Approximate values from a learned model for known or invented materials (not calculations)

With ML-r2SCAN+U, we obtain for Na2CoF5 [C2/c] (at 300 K) a lattice thermal conductivity in 100 nm grains of 1.5 W/(m K).

Calculations on SbPTe3 [P2] (T = 300 K) with ML-r2SCAN+rVV10 yield a lattice thermal conductivity in 100 nm grains of 0.8 W/(m K).

Calculations on CrAsSe3S [C2/m] (T = 300 K) with ML-r2SCAN+rVV10 yield a lattice thermal conductivity in 100 nm grains of 2.6 W/(m K).

Calculations on SrCa2AsN [P4/mmm] (T = 300 K) with ML-r²SCAN yield a lattice thermal conductivity in 100 nm grains of 3.1 W/(m K).

Calculations on SrY2HfO6 [R3] (T = 300 K) with ML-r²SCAN yield a lattice thermal conductivity in 100 nm grains of 4.1 W/(m K).

With ML-r2SCAN+U+rVV10, we obtain for Cs3V2Br9 [P63/mmc] (T = 300 K) a lattice thermal conductivity in 100 nm grains of 0.39 W/(m K).

Calculations on samarium pyrosilicate [P21/c] (T = 300 K) with ML-r²SCAN yield a lattice thermal conductivity in 100 nm grains of 1.9 W/(m K).

With ML-r²SCAN, we obtain for Y2HfO4(CO3) [P-1] (at 300 K) a lattice thermal conductivity in 100 nm grains of 2.8 W/(m K).

Calculations on RaY2O4 [Pnma] (T = 300 K) with ML-r²SCAN yield a lattice thermal conductivity in 100 nm grains of 3.5 W/(m K).

With ML-r²SCAN, we obtain for Ba3Se2O9 [R-3c] (at 300 K) a lattice thermal conductivity in 100 nm grains of 1.1 W/(m K).

With ML-r2SCAN+U, we obtain for magnesium chromate(VI) [P21/c] (T = 300 K) a lattice thermal conductivity in 100 nm grains of 2.5 W/(m K).

Calculations on Bi2FeVO7 [Imma] (T = 300 K) with ML-r2SCAN+U yield a lattice thermal conductivity in 100 nm grains of 1.5 W/(m K).